At the ML-r2SCAN+rVV10 level, Mg4CdSe5 (P3m1) (at 300 K) shows a lattice thermal conductivity κl in the absence of isotopic disorder of 8.7 W/mK.
According to ML-r2SCAN meta-GGA, the (10-12) CuYbSi surface (P6_3/mmc) has a hydrogen adsorption energy calculated with the r²SCAN functional of -0.82 eV.
According to ML-r2SCAN+rVV10, melt-quenched amorphous In0.46W0.3Si0.24O2.07 (remark: a learned potential made the glass) has a formation energy relative to the pure elements of -2.24 eV atom⁻¹.
According to ML-DFT (PBEsol), the (101) V8Ta2Mg3O26 surface (C2/m) has an IP of 5.43 eV.
According to ML-r2SCAN meta-GGA, melt-quenched amorphous Si0.96Al0.04O1.98 (remark: a learned potential made the glass) has an energy of formation (E_form) of -2.92 eV atom⁻¹.
According to ML-r2SCAN+rVV10, melt-quenched amorphous Te0.7Sn0.27Zr0.03O2 (remark: a learned potential made the glass) has a formation energy relative to the pure elements of -1.36 eV atom⁻¹.
At the ML-r2SCAN+rVV10 level, a Ni2Si(100)/Sb(0001) junction (remark: this method failed a lab check) shows a W_sep of 1.92 J m⁻².
According to ML-PBE0, MoNiCuO5 (C2/c) has a formation enthalpy of -1.41 eV atom⁻¹.
At the ML-HSE06 hybrid DFT level, Sb6CoCl10 (P-1) shows an optical permittivity ε_opt of 4.84.
At the ML-r2SCAN+rVV10 with HSE06 band edges level, monolayer ZrS2 on VN(100) (remark: this method failed a lab check) shows an n-SBH of 0.31 eV.
According to ML-r2SCAN meta-GGA, Ca3Hf2ZrN6 (C2/m) has an optical permittivity ε_opt of 8.2.
According to ML-r2SCAN with HSE06 band edges, O on S's site in In2S3 (I41/amd) (in the growth that favours it most) (remark: further charges may be stable) has a ΔHf (EF = E_VBM + Eg/2) of 0.54 eV.